Machine-learning estimates, not calculations

compound, functional, remark, work of separation (WoS) [J m-2]
P63mc Ru7B3(10-10) on P-6m2 WN(0001), ML-estimated r2SCAN+rVV10, -, 6.26
body-centered cubic Ta (100)/hexagonal Re (10-10) interface, ML-estimated r2SCAN+rVV10, -, 5.36
L12 Ni3Si (110)/orthorhombic NiFe2O4 (100) [spinel (110)] interface, ML-estimated r2SCAN+rVV10, this method failed a lab check: work of separation, 2.49
Fm-3m ScB12(111) on P-6m2 InSe(0001), ML-estimated r2SCAN+rVV10, this method failed a lab check: work of separation, 0.41